- CdZrN2 (P3m1): ML-r2SCAN lattice vibrational free energy at 1000 K -268 meV/atom